Approximate values: calculated results with some random noise added.

For Ge incorporated on the Al sublattice adjacent to Y incorporated on the Al sublattice in wurtzite AlN (P6_3mc, No. 186), the approximate HSE06 metastable donor level (0/+1) above Ev is about 4.47 eV.
Approximate r²SCAN+rVV10 with HSE06 band edges puts the ΔEc (top layer relative to the bottom layer) for a bilayer with GeBi2Te4 on top of ZnPS3 at about -1.06 eV.
At the approximate HSE06 level, the association energy (positive means attraction) for (Al(Ga)–V(Zn))^-2 formed from Al(Ga)^0 + V(Zn)^-2 for Al incorporated on the Ga sublattice adjacent to a Zn vacancy in indium gallium zinc oxide (InGaZnO4) (P2/m, No. 10, long-range-ordered alloy) (remark: Al_Ga–v_Zn can rearrange into a lower defect) is 0.17 eV.
Entry for substitutional Mg on Ge or Si sites at the Si0.5Ge0.5/Si(110) interface (sheet concentration of 1.19×10¹⁴ atoms/cm²) (remark: another sort of site lies lower; the alloy is an ordered stand-in): approximate HSE06 interfacial segregation energy (Si bulk reference) = about -0.5 eV.
[approximate HSE06] The association energy (positive means attraction) for neutral pair from neutral constituents for C incorporated on the S sublattice adjacent to Re incorporated on the Mo sublattice in 2H-MoS2 (P6_3/mmc, No. 194) (remark: the donor level of Re_Mo is probably too deep) is about 0.81 eV.
Going by approximate r²SCAN+rVV10 with HSE06 band edges, the ΔEc (top layer relative to the bottom layer) for ZrNCl on BiClTe should be 0.1 eV.
In this work, the highest TS energy among impurity hops for diffusion of the Mn(Mo)-V(Mo) complex in bcc Mo (Im-3m, No. 229) at the approximate r²SCAN level is 0.5 eV.
Within approximate r²SCAN, the free energy of grain boundary segregation for vanadium in Ag at 600 K comes to about 0.1 eV.
For substitutional Sc on the Al, Ga or In site at the In0.5Al0.5As/In0.5Ga0.5As(001) heterointerface (sheet concentration of 1.44×10¹⁴ atoms/cm²), approximate HSE06 gives the solute energy within In0.5Al0.5As referenced to that within In0.5Ga0.5As as -0.04 eV.
Note that the approximate HSE06 association energy (positive means attraction) for EF at the CBM for As incorporated on the N sublattice adjacent to Zn incorporated on the Ga sublattice in hexagonal GaN (remark: As_N–Zn_Ga can rearrange into a lower defect) is -0.3 eV.
Going by approximate HSE06, the transition level (0/+2) above Ev for Hf incorporated on the Ge sublattice adjacent to an O vacancy in α-quartz GeO2 (P3_121, No. 152) should be 3.19 eV.
System: a Se vacancy adjacent to a Se vacancy in 2H-WSe2; functional: approximate r²SCAN; lowest energy found relative to the nearest-neighbour configuration for defects 4.93 Å apart in charge state 0: 0.57 eV.
